ML-DFT-r2SCAN predicts that InTa in contact with HfO<sub>2</sub>, with 2 interfacial O atoms per nm² (remark: a learned potential made the glass) has an unrelaxed work of adhesion of 1.70 J/m².
ML-DFT-HSE06 predicts that the CdSnAs<sub>2</sub>(110) surface (I-42d) (from the bulk band edges) has an ionization energy of 5.21 eV.
ML-DFT-r2SCAN gives the Al(Pd) alloy at 500 K a segregation free energy at grain boundaries (ΔF<sub>seg</sub>) of -0.38 eV.
ML-r2SCAN+rVV10 gives amorphous P<sub>0.9</sub>Hf<sub>0.1</sub>O<sub>x</sub>N<sub>y</sub> (N/(N+O) = 0.25) (remark: a learned potential made the glass) an energy of formation from the elements of -2.10 eV per atom.
ML-DFT-HSE06 predicts that Fe<sub>Cu</sub> in Cu<sub>2</sub>ZnSiTe<sub>4</sub> (I-42m) (remark: further charges may be stable) has a transition level ε(0/1+) measured from the VBM of 0.52 eV.
ML-r2SCAN+rVV10 gives the CsCl-type LiTl(100)/tetragonal YSi<sub>2</sub>(001) interface (remark: this method failed a lab check) a work of separation of 1.48 J/m².
ML-DFT-r2SCAN gives Sc5Zr5Ga6 (Cm) a formation energy from the elements of -0.56 eV per atom.
ML-r2SCAN+D3 predicts that amorphous Ga<sub>5</sub>Se<sub>28</sub>Si<sub>4</sub>Te<sub>63</sub> (remark: a learned potential made the glass) has a form. energy of -0.01 eV per atom.
ML-DFT-r2SCAN predicts that Ca<sub>2</sub>MnO<sub>4</sub> (I4<sub>1</sub>/a) (remark: without LO-TO splitting) has an ω<sub>max</sub>(Γ) of 736 cm⁻¹.
ML-r2SCAN+rVV10 with HSE06 band edges predicts that the trigonal GeO<sub>2</sub>(10-10)/orthorhombic AlGaN<sub>2</sub>(100) [wurtzite (11-20)] interface has a valence-band offset (GeO<sub>2</sub> minus AlGaN<sub>2</sub>) of -1.64 eV.
ML-DFT-r2SCAN predicts that InRhO3 (R-3) (remark: without LO-TO splitting) has an ω<sub>max</sub>(Γ) of 626 cm⁻¹.
ML-HSE06+SOC predicts that the Mg<sub>0.9375</sub>Zn<sub>0.0625</sub>S/Ge<sub>0.53125</sub>Si<sub>0.46875</sub> interface grown on Si<sub>0.34375</sub>Ge<sub>0.65625</sub>(001) (remark: this method failed a lab check) has a valence-band offset (Zn<sub>0.0625</sub>Mg<sub>0.9375</sub>S minus Si<sub>0.46875</sub>Ge<sub>0.53125</sub>) of -2.29 eV.